| Compound | Space group | System | Theory | Remark | Result |
|---|---|---|---|---|---|
| Fd-3m C(100) on Fm-3m KBr(100) | - | - | ML-r2SCAN+rVV10 with HSE06 band edges | - | band offset VBM(C) − VBM(KBr) 0.21 eV |
| Ba₁₁Dy₉Ni₃IN₁₀ | No. 167 | - | ML-r2SCAN+rVV10 | 4f levels left out | predicted electronic band gap 0.00 eV |
| PtF₄ (platinum tetrafluoride) | No. 43 | point defect O_F | ML-hybrid DFT (HSE06) | further charges may be stable | E(-/0) - E_VBM 2.67 eV |
| Tl₂CuVSe₄ | No. 70 | - | ML-hybrid DFT (HSE06) | - | predicted electronic band gap 1.54 eV |
| LaAs₂ (lanthanum diarsenide) | No. 14 | point defect Si_As | ML-hybrid DFT (HSE06) | further charges may be stable | E(0/+) - E_VBM 0.05 eV |
| Ag₂Fe₅Al₃ | No. 15 | - | ML-DFT (r2SCAN) | - | enthalpy of formation -0.05 eV/atom |
| cubic KCl (100)/cubic CaF₂ (111) stack | - | - | ML-r2SCAN+rVV10 | this method failed a lab check | work of separation W_sep 0.24 J m-2 |
| a-SiO₂/a-HfO₂ heterostructure with a ternary oxide interlayer of 75 cation% P and 25 cation% Mg | - | - | ML-DFT (r2SCAN) | a learned potential made the glass; this method failed a lab check; the HfO2 is largely crystalline | threshold voltage shift ΔVth -0.414 V |